Formula  Space group  Functional  Ordinary refractive index at 589 nm
Sr4Ta2O9  P-3c1  ML-r²SCAN shifted to the HSE06 gap  1.9
UK$_{4}$O$_{5}$  I4  ML-r²SCAN shifted to the HSE06 gap with spin–orbit coupling  1.8
FrCl$_{2}$  I4/mmm  ML-r²SCAN+rVV10 shifted to the HSE06 gap  1.6
cobalt trifluoride  R$\bar{3}$c  ML-r²SCAN shifted to the HSE06 gap  1.8